These calculated values have been blurred a little, so none is exact

Compound & Space group & Case & Method & Remark & Result \\
\hline
monoclinic HfO2 & - & Sc_Hf-Sc_Hf complex & approximate HSE06 & - & pair binding energy at total charge -2 -0.33 eV \\
wurtzite GaN & P63mc & P on the N sublattice and the Ca-on-Ga substitution on neighbouring sites & approximate HSE06 & Ca_Ga–P_N can rearrange into a lower defect & association energy for Ca_Ga(-1) + P_N(0) → Ca_Ga–P_N(-1) -0.62 eV \\
rhombohedral LaAlO3 & - & complex of a Sr_La substitution and an O vacancy & approximate HSE06 & - & binding energy of the pair in charge state -1 0.06 eV \\
rock-salt MgO & - & Ga_Mg-Ti_Mg complex & approximate HSE06 & - & binding energy (attraction positive) for Ga_Mg(+1) + Ti_Mg(+1) → Ga_Mg–Ti_Mg(+2) -0.46 eV \\
wurtzite AlN & - & first-neighbour pair formed by one Ti atom in place of a host Al atom and Y occupying one Al site & approximate HSE06 & - & binding energy (positive if they attract) (Ti_Al(0) + Y_Al(0) → Ti_Al–Y_Al(0)) 0.63 eV \\
silicon & - & B on Si's site next to interstitial F & approximate HSE06 & - & stabilization energy of the pair in B_Si(-1) + F_i(+1) → B_Si–F_i(0) 0.59 eV \\
4H-SiC & P63mc & B substituting for C directly beside the C vacancy & approximate HSE06 & - & complex binding energy for total charge +1 1.36 eV \\
In0.5Ga0.5As, with In and Ga in alternate (001) planes (the real alloy is mostly random) & - & 1NN complex of an extra H atom between lattice sites with an interstitial H atom & approximate HSE06 & - & binding energy in the neutral charge state 1.19 eV \\
monoclinic ZrO2 & - & hafnium atom occupying a zirconium site paired with a Ti_Zr substitution & approximate HSE06 & - & complex binding energy with E_F at the conduction band's bottom 0.15 eV \\
diamond-cubic Ge & Fd-3m & complex of a P_Ge substitution and an oxygen interstitial & approximate HSE06 & - & binding energy in the neutral charge state 0.27 eV \\
corundum (Al2O3) & - & N at a site normally held by O as a nearest neighbour of C on the Al sublattice & approximate HSE06 & C_Al–N_O(+4) has rearranged away from the named sites & binding energy (attraction positive) for C_Al(+1) + N_O(+3) → C_Al–N_O(+4) 2.57 eV \\
cubic Y2O3 & - & F_O-F_O complex & approximate HSE06 & - & binding energy (positive if they attract) (F_O(-1) + F_O(0) → F_O–F_O(-1)) 0.51 eV \\
monoclinic Ga2O3 & - & Si on Ga's site next to a vacancy of O & approximate HSE06 & Si_Ga–v_O(+3) has rearranged away from the named sites & binding energy of the pair in charge state +3 -0.36 eV \\
α-quartz SiO2 & P3221 & zirconium replacing a silicon atom paired with an extra, interstitial copper atom & approximate HSE06 & - & complex binding energy with E_F at the valence band's top 0.57 eV \\
sphalerite-type CdTe & - & F on Te's site next to a vacancy of Cd & approximate HSE06 & - & binding energy of the pair in charge state +1 0.75 eV \\
Hf0.5Zr0.5O2 in hafnia's polar orthorhombic form, with Hf and Zr in alternate (001) planes & - & Sc on Hf's site next to Ta on Hf's site & approximate HSE06 & - & binding energy (positive if they attract) (between neutral defects) 3.78 eV \\